Estimates for ideal, clean interfaces

* Ta₂Si (112) on a GaF₃ (0001) substrate: ML-estimated r2SCAN+rVV10 (remark: this method failed a lab check: work of separation) work of interfacial separation 3.02 J/m^2
* Ti₃O (0001) on a Sr₂ZnN₂ (110) substrate: ML-estimated r2SCAN+rVV10 (remark: this method failed a lab check: work of separation) work of interfacial separation 3.36 J/m^2
* F-43m SiC(110) on P63/mmc Sc2O2S(0001): ML-estimated r2SCAN+rVV10 work of interfacial separation 2.28 J/m^2
* Pt (111) on molybdenum disilicide-structured WSi₂ (110): ML-estimated r2SCAN+rVV10 (remark: this method has passed no lab check, and failed one on pairs that react) work of separation (WoS) 4.33 J/m^2